These calculated values have been blurred a little, so none is exact.

Turning to the complex formed by P on a lattice site and C on a lattice site in diamond cubic silicon (Fd-3m), the approximate r2SCAN meta-GGA lowest energy found at a separation of 4.52 Å relative to the nearest-neighbor pair (charge state +1) amounts to -0.8 eV.
Density functional theory with approximate r2SCAN meta-GGA puts the lowest energy found at a separation of 4.31 Å relative to the nearest-neighbor pair (charge state +3) for Ti on In's site next to a vacancy of O in bixbyite In2O3 (Ia-3) at about 0.1 eV.
The approximate r2SCAN meta-GGA number for the lowest energy found at a separation of 4.22 Å relative to the nearest-neighbor pair (charge state -2) of the complex formed by a substitutional N impurity at the O site and a substitutional Al impurity at the Hf site in hafnium oxide (Pca21) is about -0.26 eV.
Approximate r2SCAN meta-GGA puts the lowest energy found at a separation of 4.71 Å relative to the nearest-neighbor pair (charge state -1) for the complex formed by Sn on a lattice site and Al on a lattice site in alpha-germanium at -0.4 eV.
Approximate r2SCAN meta-GGA lowest energy found at a separation of 4.56 Å relative to the nearest-neighbor pair (charge state +1) for the complex formed by a vacant O site and a substitutional Sr impurity at the La site in rhombohedral perovskite lanthanum aluminate: 0.11 eV.
For the complex formed by a substitutional Zr impurity at the Sc site and a substitutional F impurity at the O site in bixbyite scandium oxide, the lowest energy found at a separation of 4.65 Å relative to the nearest-neighbor pair (charge state +2) at the approximate r2SCAN meta-GGA level of theory is about -0.14 eV.
Next is the complex formed by a substitutional Y impurity at the Hf site and a substitutional F impurity at the O site in hafnium oxide (Pca21), where approximate r2SCAN meta-GGA puts the lowest energy found at a separation of 4.8 Å relative to the nearest-neighbor pair (charge state 0) at 0.37 eV.
The short answer is that the approximate r2SCAN meta-GGA lowest energy found at a separation of 3.23 Å relative to the nearest-neighbor pair (charge state 0) for the complex formed by an O-on-N antisite and a substitutional B impurity at the Si site in disilicon dinitride oxide (Cmc21) is about 1.30 eV.
